A fitted model's guesses for materials that may not exist (not first-principles results):

orthorhombic YInTe3 in Ama2 | ML-r2SCAN and r2SCAN+rVV10 | refractive index anisotropy (Δn) 0.43
rhombohedral ZnFeHf(PO4)3 in R3c | ML-r2SCAN+U and HSE06 | refractive index anisotropy (Δn) 0.01
orthorhombic AgZn2BO4 in Pbca | ML-HSE06 hybrid DFT | refractive index anisotropy (Δn) 0.04
Sr2TiSbSO9 in P21 | ML-r2SCAN meta-GGA | refractive index anisotropy (Δn) 0.15
monoclinic TiO(SeO3) in P21/m | ML-r2SCAN, of the electrons alone, at long wavelengths | refractive index anisotropy (Δn) 0.30
KNa2VO4 in Pna21 | ML-r2SCAN, of the electrons alone, at long wavelengths | refractive index anisotropy (Δn) 0.01
trigonal Sr2(CN2)F2 in P-3m1 | ML-HSE06 hybrid DFT | refractive index anisotropy (Δn) 0.22
orthorhombic bismuth indate in Pna21 | ML-r2SCANh, of the electrons alone, at long wavelengths | refractive index anisotropy (Δn) 0.08